# Estimates from a network trained on simulations

Calculations on Al3Ag2Y in C2/m, No. 12 with ML-DFT-r2SCAN yield a figure of merit ρλ along the optimal transport axis of 15.0 ×10⁻¹⁶ Ω m².
Calculations on Ca6Cu2Bi in Immm with ML-DFT-r2SCAN yield a figure of merit ρλ along the optimal transport axis of 31.3 ×10⁻¹⁶ Ω m².
Calculations on SrCaNi4Bi2 in P1 with ML-DFT-r2SCAN yield a figure of merit ρλ along the optimal transport axis of 15.3 ×10⁻¹⁶ Ω m².
Calculations on Ir3CeSi2 in P6/mmm, No. 191 with ML-DFT-r2SCAN yield a figure of merit ρλ along the optimal transport axis of 7.4 ×10⁻¹⁶ Ω m².
Calculations on AlPtSi in Pnma, No. 62 with ML-DFT-r2SCAN yield a figure of merit ρλ along the optimal transport axis of 10.3 ×10⁻¹⁶ Ω m².
With ML-DFT-r2SCAN, we obtain for Ga3V2Ta4C3 in C2/c, No. 15 a figure of merit ρλ along the optimal transport axis of 12.3 ×10⁻¹⁶ Ω m².
With ML-r²SCAN+rVV10, we obtain for Ag3TeSe4 in Pmn21, No. 31 a figure of merit ρλ along the optimal transport axis of 27.7 ×10⁻¹⁶ Ω m².
With ML-DFT-r2SCAN, we obtain for Mg8In3Sn2 in Cmmm a figure of merit ρλ along the optimal transport axis of 25.7 ×10⁻¹⁶ Ω m².
With ML-DFT-r2SCAN, we obtain for Ba20NaLi3Ag16 in C2/m a figure of merit ρλ along the optimal transport axis of 31.6 ×10⁻¹⁶ Ω m².
Calculations on ordered MgNi2Sn0.5Ge1.5 in P-4m2, No. 115 with ML-DFT-r2SCAN yield a figure of merit ρλ along the optimal transport axis of 10.1 ×10⁻¹⁶ Ω m².
With ML-DFT-r2SCAN, we obtain for Au5CuLa6 in Cmmm, No. 65 a figure of merit ρλ along the optimal transport axis of 12.3 ×10⁻¹⁶ Ω m².
With ML-DFT-r2SCAN, we obtain for Pt5In6Ge in Immm, No. 71 a figure of merit ρλ along the optimal transport axis of 12.1 ×10⁻¹⁶ Ω m².
Calculations on La3P2Pd in Immm, No. 71 with ML-r²SCAN+rVV10 yield a figure of merit ρλ along the optimal transport axis of 20.3 ×10⁻¹⁶ Ω m².
Calculations on Y6In2N in I4/mmm with ML-DFT-r2SCAN yield a figure of merit ρλ along the optimal transport axis of 26.1 ×10⁻¹⁶ Ω m².
With ML-DFT-r2SCAN, we obtain for Mg3V2ZnP2Pd6 in R-3m a figure of merit ρλ along the optimal transport axis of 23.2 ×10⁻¹⁶ Ω m².
Calculations on Zn5V4 in I4/mmm, No. 139 with ML-DFT-r2SCAN yield a figure of merit ρλ along the optimal transport axis of 11.6 ×10⁻¹⁶ Ω m².
Calculations on InPd6Ni in P4/mmm, No. 123 with ML-DFT-r2SCAN yield a figure of merit ρλ along the optimal transport axis of 10.5 ×10⁻¹⁶ Ω m².
Calculations on Ni8TiSc7Gd16N8 in P4/mmm, No. 123 with ML-DFT-r2SCAN yield a figure of merit ρλ along the optimal transport axis of 23.6 ×10⁻¹⁶ Ω m².
Calculations on Sb in Immm, No. 71 with ML-DFT-r2SCAN yield a figure of merit ρλ along the optimal transport axis of 8.2 ×10⁻¹⁶ Ω m².
Calculations on GaIn6Ti9Ge2 in Pm, No. 6 with ML-DFT-r2SCAN yield a figure of merit ρλ along the optimal transport axis of 20.2 ×10⁻¹⁶ Ω m².
Calculations on Fe2TiGa in P4/mmm with ML-DFT-r2SCAN yield a figure of merit ρλ along the optimal transport axis of 11.9 ×10⁻¹⁶ Ω m².
Calculations on Zr14BaSi in Amm2, No. 38 with ML-DFT-r2SCAN yield a figure of merit ρλ along the optimal transport axis of 24.2 ×10⁻¹⁶ Ω m².
With ML-DFT-r2SCAN, we obtain for Au2Y3S4 in C2/m, No. 12 a figure of merit ρλ along the optimal transport axis of 21.7 ×10⁻¹⁶ Ω m².
Calculations on Rh6Ru4Zr3Mg8La4 in I4/mmm, No. 139 with ML-DFT-r2SCAN yield a figure of merit ρλ along the optimal transport axis of 19.5 ×10⁻¹⁶ Ω m².
Calculations on Ir4V in I4/m, No. 87 with ML-DFT-r2SCAN yield a figure of merit ρλ along the optimal transport axis of 7.7 ×10⁻¹⁶ Ω m².
Calculations on Y2Ni3AlSi4 in P-4m2 with ML-DFT-r2SCAN yield a figure of merit ρλ along the optimal transport axis of 12.1 ×10⁻¹⁶ Ω m².
Calculations on GaPd7Sb2 in I4/mmm, No. 139 with ML-DFT-r2SCAN yield a figure of merit ρλ along the optimal transport axis of 16.0 ×10⁻¹⁶ Ω m².
With ML-DFT-r2SCAN, we obtain for RuRhP2 in P63/mmc, No. 194 a figure of merit ρλ along the optimal transport axis of 12.0 ×10⁻¹⁶ Ω m².
Calculations on Os2Pd2Sr5 in Cmce, No. 64 with ML-DFT-r2SCAN yield a figure of merit ρλ along the optimal transport axis of 29.0 ×10⁻¹⁶ Ω m².
Calculations on HfInLa3 in Cmcm, No. 63 with ML-DFT-r2SCAN yield a figure of merit ρλ along the optimal transport axis of 15.6 ×10⁻¹⁶ Ω m².
Calculations on Fe5Cr15Hf18Si22 in P4/mmm, No. 123 with ML-DFT-r2SCAN yield a figure of merit ρλ along the optimal transport axis of 26.4 ×10⁻¹⁶ Ω m².
With ML-DFT-r2SCAN, we obtain for InTh5As4 in Cmcm, No. 63 a figure of merit ρλ along the optimal transport axis of 18.4 ×10⁻¹⁶ Ω m².